Learned estimates of DFT results for real and hypothetical materials (not calculations)

* Ag₂Fe₂Zr₃As₄ (#6): ML-r2SCAN meta-GGA elastic constant (C13) 71 GPa
* BiBeSrH (#164): ML-r2SCAN meta-GGA elastic constant (C13) 18 GPa
* SnAl₂Se₄ (#66): ML-r2SCAN+rVV10 elastic constant (C13) 23 GPa
* Zn₂AuAg₃ (#123): ML-r2SCAN meta-GGA elastic constant (C13) 109 GPa
* CuScS₂ (#160): ML-r2SCAN meta-GGA elastic constant (C13) 57 GPa
* ScYGe₂ (#141): ML-r2SCAN meta-GGA elastic constant (C13) 42 GPa
* YSi10Ni30OsAu (Cm): ML-r2SCAN meta-GGA elastic constant (C13) 157 GPa
* Y2Ir3CuAl4 (P-4m2): ML-r2SCAN meta-GGA elastic constant (C13) 128 GPa
* BaBF₅ (#15): ML-r2SCAN meta-GGA elastic constant (C13) 26 GPa
* CaGa8FeB16W2 (P21/m): ML-r2SCAN meta-GGA elastic constant (C13) 68 GPa
* Mn₁₀H₈BrN₃O₂ (#2): ML-r2SCAN+rVV10 elastic constant (C13) 36 GPa
* Ca2PdPt3Al4 (P-4m2): ML-r2SCAN meta-GGA elastic constant (C13) 106 GPa
* Mg4GaSn4 (I4/mmm): ML-r2SCAN meta-GGA elastic constant (C13) 42 GPa
* Bi₂CoTi₆ (#189): ML-r2SCAN meta-GGA elastic constant (C13) 73 GPa
* Ir₂Rh₃Pa₃ (#47): ML-r2SCAN meta-GGA elastic constant (C13) 162 GPa
* Ti2ZnGa3 (Imm2): ML-r2SCAN meta-GGA elastic constant (C13) 72 GPa
* AgCuPt (#107): ML-r2SCAN meta-GGA elastic constant (C13) 154 GPa
* Cs2O2 (Cmce): ML-r2SCAN meta-GGA elastic constant (C13) 18 GPa
* Fe₂CaSbN (#63): ML-r2SCAN meta-GGA elastic constant (C13) 58 GPa
* Al5V2In2Mo10 (P1): ML-r2SCAN meta-GGA elastic constant (C13) 117 GPa
* LiXe₃F₁₂P (#4): ML-r2SCAN+rVV10 elastic constant (C13) 11 GPa
* Hf₂N₂Se (#164): ML-r2SCAN meta-GGA elastic constant (C13) 102 GPa
* W₂Tl₃KO₈ (#186): ML-r2SCAN meta-GGA elastic constant (C13) 22 GPa
* RuZrY₂O₇ (#74): ML-r2SCAN meta-GGA elastic constant (C13) 125 GPa
* Mg₂Ag₂Ca (#129): ML-r2SCAN meta-GGA elastic constant (C13) 46 GPa
* Au₂Hg (#140): ML-r2SCAN+rVV10 elastic constant (C13) 96 GPa
* Al₂ZrY (#47): ML-r2SCAN meta-GGA elastic constant (C13) 55 GPa
* In₄Zn₃MgSe₁₀ (#160): ML-r2SCAN+rVV10 elastic constant (C13) 32 GPa
* CuTlP₄Se₂Cl (#4): ML-r2SCAN+rVV10 elastic constant (C13) 15 GPa
* Ti₁₂SiNi₆Pd₁₁Pt₃ (#111): ML-r2SCAN meta-GGA elastic constant (C13) 156 GPa
* TlRbO₂ (#166): ML-r2SCAN meta-GGA elastic constant (C13) 48 GPa
* CoPdAs₄ (#10): ML-r2SCAN meta-GGA elastic constant (C13) 69 GPa